Surrogate-model predictions

compound, case, method, reaction energy gain for Be_Si(0) + Pt_Si(+1) → Be_Si–Pt_Si(+1) [eV]
3C-SiC, Be_Si-Pt_Si complex, surrogate HSE06, 0.89